ML-r2SCAN predicts that SnMg2Sr (F-43m) has a shear sound velocity of 2.12 km/s.
ML-r2SCAN+rVV10 predicts that LiMnInSn2Te5 (R3m) has a shear sound velocity of 1.65 km/s.
ML-r2SCAN+rVV10 gives Bi10Ti3Sc3Zr2 (P-3) a shear sound velocity of 2.02 km/s.
ML-r2SCAN gives Zn3Ni4Fe (R-3m) a shear sound velocity of 2.54 km/s.
ML-r2SCAN gives CoMg2 (P-3m1) a shear sound velocity of 3.28 km/s.
ML-r2SCAN+rVV10 predicts that C4H6FeN8 (P21/c) has a shear sound velocity of 2.57 km/s.
ML-r2SCAN gives PdFe2Ge (Fm-3m) a shear sound velocity of 2.05 km/s.
ML-r2SCAN predicts that Pd2DyGe2 (P4/nmm) has a shear sound velocity of 1.63 km/s.
ML-r2SCAN predicts that K2CdNa4S4 (Ibam) has a shear sound velocity of 2.34 km/s.
ML-r2SCAN gives rubidium indium molybdate (P-3m1) a shear sound velocity of 2.19 km/s.
ML-r2SCAN gives Mg4AlPt3Y2 (P-4m2) a shear sound velocity of 1.69 km/s.
ML-r2SCAN+rVV10 gives ordered BaTe0.5Se0.5 (Imm2) a shear sound velocity of 1.84 km/s.
ML-r2SCAN predicts that SnCrAgS3 (Cmcm) has a shear sound velocity of 2.22 km/s.
ML-r2SCAN predicts that Ga2Ir3Hf (P4/mmm) has a shear sound velocity of 2.41 km/s.
ML-r2SCAN predicts that IrAgLa2 (P4/mmm) has a shear sound velocity of 1.27 km/s.
ML-r2SCAN+rVV10 gives C20F12Cd3N14S6 (P-1) a shear sound velocity of 1.61 km/s.
ML-r2SCAN+rVV10 predicts that AlScBi2Sr4O12 (P-1) has a shear sound velocity of 3.46 km/s.
ML-r2SCAN predicts that LiLaCo4 (P-6m2) has a shear sound velocity of 2.09 km/s.
ML-r2SCAN gives In2Cu2PtFeTi2 (R-3m) a shear sound velocity of 2.10 km/s.
ML-r2SCAN+rVV10 predicts that Bi14NiIn2Y21Sb10 (I-4m2) has a shear sound velocity of 2.22 km/s.
ML-r2SCAN predicts that SrMgGe2 (P42/mnm) has a shear sound velocity of 2.83 km/s.
ML-r2SCAN gives CuZr2Mg (P4mm) a shear sound velocity of 2.79 km/s.
ML-r2SCAN+U gives AlCoO4 (I41md) a shear sound velocity of 5.15 km/s.
ML-r2SCAN predicts that Sc5PdZn4 (P4/mmm) has a shear sound velocity of 2.97 km/s.
ML-r2SCAN predicts that Ga3AgCu4La2 (P-4m2) has a shear sound velocity of 1.58 km/s.
ML-r2SCAN gives AgRh2La5 (I4/mcm) a shear sound velocity of 1.148 km/s.
ML-r2SCAN predicts that Pt2MnMg3La3 (P-62m) has a shear sound velocity of 1.88 km/s.
ML-r2SCAN predicts that PtNi3Al2Ca5 (P2/c) has a shear sound velocity of 2.33 km/s.
ML-r2SCAN predicts that Ga4Pt3RhY2 (P-4m2) has a shear sound velocity of 1.66 km/s.
ML-r2SCAN gives Ti3GdCa6BaO10 (P1) a shear sound velocity of 3.70 km/s.
ML-r2SCAN gives GdCoC6N6 (P21/c) a shear sound velocity of 2.61 km/s.
ML-r2SCAN gives copper germanium sulphide (Cmc21) a shear sound velocity of 2.86 km/s.